These calculated values have been blurred a little, so none is exact

formula	space group	system	functional	remark	result
hafnium oxide	Pca21	C–N defect pair (C_O–N_O)	approximate hybrid DFT (HSE06)	-	binding energy of the complex for Fermi level in the middle of the gap (positive = bound) 2.58 eV
silicon	-	Pt–F defect pair (Pt_Si–F_i)	approximate hybrid DFT (HSE06)	-	binding energy of the complex for Pt_Si^{0} + F_i^{-1} → (Pt_Si-F_i)^{-1} (positive = bound) 1.16 eV
alpha-Al2O3	R-3c	Ga on Al's site next to Ge on Al's site	approximate hybrid DFT (HSE06)	-	binding energy of the complex for Ga_Al^{0} + Ge_Al^{+1} → (Ga_Al-Ge_Al)^{+1} (positive = bound) -0.03 eV
monoclinic ZrO2	P21/c	Ca on Zr's site next to Nb on Zr's site	approximate hybrid DFT (HSE06)	-	binding energy of the complex for Ca_Zr^{-2} + Nb_Zr^{+1} → (Ca_Zr-Nb_Zr)^{-1} (positive = bound) 0.63 eV
4H-SiC	P63mc	vanadium (V, which isn't a vacancy) on Si's site next to interstitial H	approximate hybrid DFT (HSE06)	-	binding energy of the complex for neutral defects (positive = bound) 1.62 eV
HfZrO4	Pc	Ga on Hf's site next to Y on Hf's site, an ordered alloy	approximate hybrid DFT (HSE06)	some electrons of Ga_Hf–Y_Hf(-4) may be the host's own; the host may rearrange around Ga_Hf–Y_Hf(-4); some electrons of Ga_Hf(-3) may be the host's own; the host may rearrange around Ga_Hf(-3)	binding energy of the complex for Fermi level at the conduction band minimum (positive = bound) -0.4 eV
gallium nitride	-	In–N defect pair (In_Ga–N_i)	approximate hybrid DFT (HSE06)	-	binding energy of the complex for In_Ga^{0} + N_i^{0} → (In_Ga-N_i)^{0} (positive = bound) 0.27 eV
alpha-quartz SiO2	P3221	S on O's site next to a vacancy of O	approximate hybrid DFT (HSE06)	S_O–v_O(+2) has rearranged away from the named sites; S_O–v_O(+2) may not be converged	binding energy of the complex for S_O^{0} + V_O^{+2} → (S_O-V_O)^{+2} (positive = bound) 0.61 eV
monoclinic gallium oxide	-	Si–O defect pair (Si_Ga–O_i)	approximate hybrid DFT (HSE06)	-	binding energy of the complex for Fermi level in the middle of the gap (positive = bound) 0.32 eV
rutile SnO2	P42/mnm	F on O's site next to Zn on Sn's site	approximate hybrid DFT (HSE06)	-	binding energy of the complex for F_O^{+1} + Zn_Sn^{0} → (F_O-Zn_Sn)^{+1} (positive = bound) 1.27 eV
cubic yttrium oxide	Ia-3	F–Si defect pair (F_O–Si_Y)	approximate hybrid DFT (HSE06)	-	binding energy of the complex for F_O^{0} + Si_Y^{-1} → (F_O-Si_Y)^{-1} (positive = bound) 1.01 eV
zinc-blende InP	F-43m	C on P's site next to P on In's site	approximate hybrid DFT (HSE06)	-	binding energy of the complex for C_P^{-1} + P_In^{0} → (C_P-P_In)^{-1} (positive = bound) 0.57 eV